Learned estimates of DFT results.

* Fr2ZnI4 in Pnma: ML-r2SCAN and r2SCAN+rVV10 static dielectric constant 6.9
* Cs4Hf2Ge6O15 in P-1: ML-r2SCAN and r2SCAN+rVV10 static dielectric constant 9.1
* C10H12Se4 in P21/c: ML-r²SCAN static dielectric constant 4.39
* Ba2Co2IrBr3F11 in C2/c: ML-r2SCAN+U and HSE06 static dielectric constant 9.3